A fitted model's guesses for known or invented materials (not first-principles results):

| Compound | Space group | Functional | Remark | Result |
|---|---|---|---|---|
| Cu3 Rb1 Te2 | P-3m1, trigonal | ML-DFT-r2SCAN | - | estimated change in band gap per unit volumetric strain 1.95 eV |
| KCaLaCl6 | P-31c | ML-r²SCAN+rVV10 | - | ab-plane hole mass 15.0 m₀ |
| Al8 Cr4 Sm1 | I4/mmm, tetragonal | ML-DFT-r2SCAN | - | negative of the ratio of the real to the imaginary part of the permittivity at 633 nm 0.00 |
| Al1 La1 S5 Sr2 | Cmc2_1, orthorhombic | ML-DFT-r2SCAN | - | longitudinal g_max 47 mV m/N |
| Rb3PrNb2O8 | P-3m1 | ML-r²SCAN shifted to the HSE06 gap | 4f levels left out | estimated absorption onset relative to the band gap 0.160 eV |
| NbIr3 | P4/mmm | ML-DFT-r2SCAN | - | density 18.4 g/cm³ |
| La5Pt2In3 | P321 | ML-DFT-r2SCAN | - | density of states at the Fermi energy including spin-orbit interaction 0.82 per eV per atom |
| Cr5 Ir1 Rh6 | Immm, orthorhombic | ML-DFT-r2SCAN | - | characteristic Debye temperature Θ 470 K |